Cd2Si3Se8 (P4332) by ML-DFT-r2SCAN → formation energy per atom -0.52 eV atom⁻¹
LaBi₃ (I4/mmm, #139) by ML-r2SCAN+rVV10 → formation energy per atom -0.59 eV atom⁻¹
amorphous Al82B18 oxide by ML-DFT-r2SCAN (remark: a learned potential made the glass) → static k value 7.6
Rb₂Pa₁₅Tl₃Cl₄₀ (Pm-3m, #221) by ML-DFT-HSE06 → estimated energy gap 0.76 eV
(011)-oriented CaMo₂O(PO₄)₂ surface (Pnma, #62), from the bulk band edges by ML-DFT-r2SCAN → ionization energy 4.97 eV
(0001)-oriented Ba₂PdAl₂ surface (R-3m, #166) by ML-DFT-r2SCAN → surface energy 0.28 J/m²
TiAs₄O₁₂ (R-3, #148) by ML-DFT-HSE06 → estimated energy gap 4.45 eV
Na₂CrH₆ (Fm-3m, #225), hydrogen vacancy by ML-r2SCAN with HSE06 band edges (remark: further charges may be stable) → (1+/0) CTL above the VBM 1.44 eV
amorphous Zr95Cu5 oxide by ML-DFT-r2SCAN (remark: a learned potential made the glass) → static k value 24.1
Pt2CdZn (P4/mmm) by ML-DFT-r2SCAN → plasma energy ħω_p 7.15 eV
amorphous SiO2/HfO2 with an oxide layer of 75% Tc and 25% C by ML-DFT-r2SCAN (remark: a learned potential made the glass; this method failed a lab check; the HfO2 is largely crystalline) → ΔVt -0.269 V
GaAl₂N₃ (Cm, #8), gallium-site manganese, growth conditions giving the lowest defect formation energy by ML-r2SCAN with HSE06 band edges (remark: further charges may be stable) → defect formation enthalpy with the Fermi energy at midgap 1.29 eV